Machine-learning estimates for materials that may not exist (not first-principles results).

ML-r2SCAN+rVV10 run on KRbPu2H4Cl16 [P2_1/c] finished: effective mass of electrons = 36 m_0
ML-r2SCAN+rVV10 run on Ga55Ge18S7Se20 glass (remark: a learned potential made the glass) finished: Young's modulus (Y) = 71 GPa